Throughout this document, values are a machine-learned model's estimates of what the named functional would produce, not calculations or measurements. Some random noise has been added.

The surrogate hybrid DFT (HSE06) value of the binding energy (positive if they attract) (between neutral defects) for the nitrogen–chromium complex (N_Se–Cr_i) in 2H-WSe2 (P63/mmc) is 1.8 eV.
The value we adopt for the surrogate hybrid DFT (HSE06) pair binding energy (energy cost of separating the pair) for neutral pair from neutral constituents of a defect pair of sodium on the indium site and interstitial fluorine (Na$_{\mathrm{In}}$–F$_{\mathrm{i}}$) in CuAu-type InGaAs$_{2}$ (an ordered alloy) is about 1.32 eV.
For the Fe_{Si}-Cl_{i} associate in zincblende SiC, surrogate hybrid DFT (HSE06) gives the pairing energy for neutral pair from neutral constituents (positive = bound) as 2.1 eV.
The surrogate hybrid DFT (HSE06) result for the pairing energy (> 0 is attractive) for neutral pair from neutral constituents of a Pt interstitial defect neighboring a Cd substitutional on In in cubic indium sesquioxide is 2.9 eV.
Surrogate hybrid DFT (HSE06) Eb for neutral defects (> 0 is attractive) for Nb_Zn-O_S in cubic ZnS: 1.4 eV.
If surrogate hybrid DFT (HSE06) is used for a C–Zr defect pair (C_i–Zr_i) in B4 ZnO, the resulting association energy for neutral defects (positive = bound) is 2.5 eV.
Going by surrogate hybrid DFT (HSE06), the E$_b$ (energy released on pairing) for neutral defects for the complex formed by Re on the Sc site and Ga on the Sc site in C-type Sc$_2$O$_3$ should be 0.7 eV.
Surrogate hybrid DFT (HSE06) association energy (energy released on pairing, with all species neutral) for single-layer MoSe2 with Ru at a site normally held by Mo sitting right next to O occupying one Se site: about 0.2 eV.
Modelling a pair made of Mo at an interstitial site and S at an interstitial site (Mo_i–S_i) in rutile TiO2 (No. 136) with surrogate hybrid DFT (HSE06), one finds that the binding energy of the complex (isolated defects minus complex) for neutral defects is about 2.1 eV.
Based on surrogate hybrid DFT (HSE06), the Eb for neutral pair from neutral constituents (> 0 is attractive) for Cl_O-Sb_O in tetragonal strontium titanium oxide (I4/mcm, tetragonal) is estimated at 2.1 eV.
When the complex formed by a Ca dopant on an Y site and W in an interstitial position in cubic Y2O3 is treated with surrogate hybrid DFT (HSE06), the E_bind (neutral defects, energy cost of separating the pair) is about 4.7 eV.
Result for the Ga-Mn pair (Ga_Si–Mn_i) in zircon (ZrSiO4), surrogate hybrid DFT (HSE06) level, binding energy (neutral pair from neutral constituents, > 0 is attractive): 5.63 eV.
The entry for interstitial Co neighboring interstitial F in bixbyite In2O3 records the surrogate hybrid DFT (HSE06) binding energy of the complex for neutral defects (energy cost of separating the pair) as 3.46 eV.
